Within ML-DFT-r2SCAN, BiOsF$_{7}$ (#4) is found to have a constant-volume specific heat capacity at 298 K of 0.359 J/g·K.
Ta$_{4}$CoGe (#191) was studied in ML-DFT-r2SCAN, where its spectral reflectance R(λ) at 650 nm equals 56.1 %.
Within ML-DFT-r2SCAN, NdYAu$_{2}$Se$_{6}$ (#215) is found to have a vibrational free energy at 200 K of -12.2 meV per atom.
Within ML-r2SCAN+rVV10 with HSE06 band edges, selenium on the aluminum site in NaAl$_{3}$As$_{2}$Se$_{2}$ (#115) (remark: further charges may be stable) is found to have an E$_{c}$ − ε(−1/0) of 1.32 eV.